Q: What does ML-r2SCAN+D4 give for the (010) surface of Bi2Se2ICl (Pmm2)?
A: The surface energy is 0.15 J/m².